These calculated values have been blurred a little, so none is exact

β-Ga2O3, complex of the Ge_Ga substitutional defect and C on the O sublattice at nearest-neighbour separation | approximate HSE06 (remark: the host may rearrange around C_O–Ge_Ga(+7); C_O–Ge_Ga(+7) may not be converged; C_O–Ge_Ga(+5) may not be converged; the host may rearrange around C_O–Ge_Ga(+5)) | +7/+5 thermodynamic level (from VBM): 0.99 eV
silicon, Au_Si-N_Si pair | approximate HSE06 (remark: at or just beyond a band edge in HSE06) | position of the -1/-2 level above the VBM: 1.24 eV